All values below are estimates from a machine-learned model of what the named method would give, not calculations or measurements. Some random noise has been added.

We report the estimated DFT-r2SCAN solute segregation energy (energy with the dopant at its preferred interface site less that with it in the semiconductor) for the O interstitial where Pb (fcc) meets Si(001) (remark: an idealized interface) as about -0.6 eV.
Based on estimated DFT-HSE06, the binding energy (positive if they attract) (between neutral defects) for the Zr_i–Mo_Ga center in CuAu-type GaInAs2 (an ordered alloy) is estimated at 1.2 eV.
Entry for a dopant-vacancy complex of composition ZnBi2V in diamond-cubic germanium (remark: all defects neutral): estimated DFT-HSE06 total cluster binding energy = about 4.5 eV.
With the estimated DFT-HSE06 functional, the association energy (isolated defects minus complex) for neutral pair from neutral constituents for Re on In's site next to interstitial Ru in zinc-blende InP (F-43m) works out to 1.6 eV.
The estimated DFT-r2SCAN data give the relaxed separation work (lower of the values for leaving the impurity on the film or on the substrate) for Ir(001) bonded to Bi₂O₃(010) with 9.9 atoms/nm² of F in between (remark: not checked against measurements) as about 0.67 J/m2.
Entry for Mg on Cd's site next to interstitial O in zinc-blende CdTe (F-43m): estimated DFT-HSE06 pairing energy (neutral defects, positive = bound) = 0.7 eV.
The segregation energy (minimum dopant energy over interface sites minus its energy within the semiconductor) obtained with estimated DFT-r2SCAN for one Au atom in an interstitial position at the buried interface of a-Sn₀.₆Zn₀.₄O₁.₆-covered Si(001) (remark: an idealized interface; a learned potential made the glass) is -1.9 eV.
Note on Na on Zn's site next to interstitial Ta in ZnTe (F-43m): complex binding energy (> 0 is attractive) for neutral pair from neutral constituents with estimated DFT-HSE06 is 2.3 eV.
For a system consisting of an interstitial Mo atom at the Zr₅Ge₃/Si(001) interface (remark: an idealized interface), the estimated DFT-r2SCAN dopant segregation energy (best interface site relative to the semiconductor interior, negative if the interface is preferred) is -2.88 eV.
Within estimated DFT-HSE06, the binding energy (neutral pair from neutral constituents, positive = bound) for Y on Cd's site next to interstitial Ru in zinc-blende CdTe (F-43m) comes to 1.2 eV.
This section concerns the defect in Si made by adding an extra Cr atom between lattice sites to a single Bi2V defect (remark: all defects neutral), whose stepwise interstitial binding energy in estimated DFT-HSE06 is 2.19 eV.
The estimated DFT-HSE06 functional places the pairing energy (neutral pair from neutral constituents, energy released on pairing) for a defect pair of substitutional rhenium and interstitial platinum in silicon at 3.30 eV.
Property: interfacial segregation energy (energy at the preferred interface site, taking the semiconductor interior as zero); system: an interstitial Zr atom at the interface between IrO₂ and Ge(001) (remark: an idealized interface); estimated DFT-r2SCAN value: -6.3 eV.
Note that the estimated DFT-HSE06 association energy (neutral pair from neutral constituents, energy cost of separating the pair) for a Moᵢ-F_O pair in α-quartz germanium dioxide (P3₁21, no. 152) is -0.37 eV.
